Estimates for ideal, clean interfaces

Within ML-predicted r2SCAN+rVV10, Bi(0001) on CaSnO3(001) (orthorhombic perovskite structure) (remark: this method failed a lab check: a work of adhesion's change between two substrates) is found to have an ideal work of separation (W_sep) of 0.5 J m-2. Within ML-predicted r2SCAN+rVV10, LaCu2(10-11) on TaMoN(001) is found to have a separation work of 1.7 J m-2.